A fitted model's guesses for possibly hypothetical materials:

Crystal & Symmetry & System & Functional & Remark & Result \\
\hline
TaCuSn & F$\bar{4}$3m & (110) surface & ML-DFT-r2SCAN & - & surface energy 1.38 J/m² \\
Ti(10$\bar{1}$1)–1L-phosphorene interface & - & - & ML-r2SCAN+rVV10 with HSE06 band edges & this method failed a lab check & electron barrier 0.94 eV \\
RuIrTaSe6 & P-31c & - & ML-r2SCAN+rVV10 & - & bulk modulus 57 GPa \\
MgZnSe$_2$ & P$\bar{4}$m2 & antisite Zn on the Se sublattice ($\mathrm{Zn_{Se}}$) & ML-DD-RSH-CAM & further charges may be stable & transition level above valence band (0/-1) 3.33 eV \\
Pd3PtSe4 & P42/m & (120) surface & ML-RPBE & - & adsorption energy of N by RPBE 1.69 eV \\
amorphous Hf77Si14Zr9 oxide & - & - & ML-r2SCAN+rVV10 & a learned potential made the glass & formation energy -3.61 eV/atom \\
Ti$_2$NiZn & P4/mmm & - & ML-DFT-r2SCAN & - & estimated band gap 0.00 eV \\
Mo$_3$Ga$_3$Ge$_2$As & C2 & (100) surface & ML-r2SCAN+rVV10 & - & surface energy 1.87 J/m² \\
Y2InAs & Cmcm & (010) surface & ML-RPBE & - & adsorption energy of H by RPBE -0.27 eV \\
VB & Cmcm & (130) surface & ML-r2SCAN+rVV10 & - & work function 4.72 eV \\
Zr$_2$WO$_6$ & C2/m & - & ML-DFT-HSE06 & - & electronic permittivity 5.66 \\
CoZn3Si4 & P21/m & Co and Zn on each other's sites, charge: 0 & ML-DFT-r2SCAN & - & energy to exchange two nearby atoms 0.84 eV \\